Surrogate-model predictions

compound  symmetry  case  functional  remark  (2+/3+) triple donor level above the valence band [eV]
HfO2 (hafnium oxide)  Pca2_1  complex formed by a F interstitial defect and a N interstitial defect  ML-predicted HSE06 hybrid DFT  shallow levels aren't counted  0.87